Surrogate-model predictions

Within ML-predicted r2SCAN+rVV10, Ce(001) on TiO2(001) (brookite structure) (remark: this method failed a lab check: a work of adhesion's change between two substrates) is found to have a work of separation of 2.4 J/m².
GaN(11-20) [P6_3mc] covered by W(110) [Im-3m] was studied in ML-predicted r2SCAN+rVV10 (remark: this method failed a lab check: work of separation), where its work of separation equals 3 J/m².
Within ML-predicted r2SCAN+rVV10, SrTa2O6(100) [Pnma] covered by NiSi2(110) [Fm-3m] (remark: this method failed a lab check: work of separation) is found to have a work of separation of 1.1 J/m².
Fm-3m Co2MnSi(110) on P4/nmm CuMnAs(001) was studied in ML-predicted r2SCAN+rVV10, where its work of separation equals 3.5 J/m².
Within ML-predicted r2SCAN+rVV10, Cr(110) on Si-terminated V3Si(111) (A15 type) (remark: this method has passed no lab check, and failed one on pairs that react) is found to have a work of separation of 3.9 J/m².
Within ML-predicted r2SCAN+rVV10, Al(001) on Ni2B(112) (CuAl2 type) (remark: this method has passed no lab check, and failed one on pairs that react) is found to have a work of separation of 3.8 J/m².
Ni(111) on Ru-ended RuSi(111) (caesium chloride structure) was studied in ML-predicted r2SCAN+rVV10 (remark: this method has passed no lab check, and failed one on pairs that react), where its work of separation equals 3.7 J/m².
Within ML-predicted r2SCAN+rVV10, TiSb2(101) [I4/mcm] covered by V3S(110) [I-42m] is found to have a work of separation of 2.3 J/m².
Within ML-predicted r2SCAN+rVV10, SrMg2N2(0001) [P-3m1] covered by Co2Si(001) [Pnma] (remark: this method failed a lab check: work of separation) is found to have a work of separation of 1.6 J/m².
Within ML-predicted r2SCAN+rVV10, RhF3(01-12) [R-3c] covered by LaPt2(111) [Fd-3m] (remark: this method failed a lab check: work of separation) is found to have a work of separation of 4.4 J/m².
Within ML-predicted r2SCAN+rVV10, SrBiO3(011) [P2_1/c] covered by LaYO3(110) [Pnma] is found to have a work of separation of 1.9 J/m².
Within ML-predicted r2SCAN+rVV10, Im-3m Fe(100) on Imma NiFe2O4(100) [spinel (110)] (remark: this method failed a lab check: work of separation) is found to have a work of separation of 1.8 J/m².
Within ML-predicted r2SCAN+rVV10, Pnma Ru2Si(010) on Ia-3 Y2O3(110) (remark: this method failed a lab check: work of separation) is found to have a work of separation of 1.5 J/m².
Within ML-predicted r2SCAN+rVV10, Im-3m Na(100) on Pm-3m MgAu(111) is found to have a work of separation of 1.4 J/m².
Ta(110) [Im-3m] covered by CuAu(001) [P4/mmm] was studied in ML-predicted r2SCAN+rVV10, where its work of separation equals 4.1 J/m².
Within ML-predicted r2SCAN+rVV10, I4/mmm WSi2(110) on Cmc21 Cs2S3(110) (remark: this method failed a lab check: work of separation) is found to have a work of separation of 0.8 J/m².